Estimates, from a fitted model

ML-estimated volume per atom [Å³ per atom]:
ClH4N3O2SSr6: 17.44
Nd2CdPd2: 23.1
Na2ZnSnO4: 12.75
Rb3EuP2O8: 15.79
Nd3Ag2Te4: 29.1
CsH2ClO: 20.2
MoPdP8: 15.56
Cu2Hg7P4I6: 28.5
GeH9N3VO: 9.56
CoMo4: 14.68
NaBi7As4S3O18: 16.16
SbPtSeI4Br: 34.3
LaSn4Rh2: 21.9
SeMo5O16: 13.60
Na2In2Te6Ge: 34.1
Bi0.9P0.1: 33.0
Sn3P4: 22.5
LaGaP2: 22.4
Sm3Ge2BrO8: 14.87
LiZn2H6C2Cr2O10: 10.10
Gd2Ga6Si4Pt: 19.24
Ge0.4Sn0.6S: 23.0
In2P2AuS: 23.1
Ti35Er15Ni50: 15.10
K3Fe5As6O24: 14.07
BaMnSi4H8O15: 10.79
BaAg2BiSe4: 27.7
WSeCl4: 27.0
K3Sn2Pd: 34.7
Al2Fe3Ge3O12: 10.03
LiP2H7O7: 10.00
H4C8ICl2F4 (P-1, #2): 14.47